Machine-learning estimates, not calculations

ML-r²SCAN+rVV10 predicts that Hf(0001) on Sc-ended ScB2(0001) (aluminium diboride structure) (remark: this method has passed no lab check, and failed one on pairs that react) has a work of separation of 3.16 J/m².

ML-r²SCAN+rVV10 gives a film of NiS(112̄0) on FePt(001) a work of separation of 3.59 J/m².

ML-r²SCAN+rVV10 predicts that a film of AuBr(001) on SrSnO₃(010) has a work of separation of 0.41 J/m².

ML-r²SCAN+rVV10 gives a film of GaAs(100) on SrHfO₃(101) a work of separation of 1.26 J/m².

ML-r²SCAN+rVV10 predicts that a film of Ir(100) on CaH₂(011) (remark: this method failed a lab check: work of separation) has a work of separation of 2.94 J/m².

ML-r²SCAN+rVV10 gives Fm-3m PbSe(100) on P4/nmm BaZrN2(001) a work of separation of 0.87 J/m².

ML-r²SCAN+rVV10 gives a film of BaTiF₆(011̄2) on TmNiSb(110) a work of separation of 0.98 J/m².

ML-r²SCAN+rVV10 gives a film of TiAl₃(112) on CsBr(110) (remark: this method failed a lab check: work of separation) a work of separation of 0.38 J/m².

ML-r²SCAN+rVV10 gives a film of Y₂BiO₂(101) on Nd₂O₃(0001) (remark: this method failed a lab check: work of separation) a work of separation of 1.34 J/m².

ML-r²SCAN+rVV10 predicts that a film of Pr₂O₂S(0001) on Ag₃PO₄(110) has a work of separation of 1 J/m².

ML-r²SCAN+rVV10 predicts that a film of AlB₂(0001) on Cs(110) has a work of separation of 1.2 J/m².

ML-r²SCAN+rVV10 gives P213 RhSi(111) on P63/mmc CuScO2(10-10) (remark: this method failed a lab check: work of separation) a work of separation of 1.31 J/m².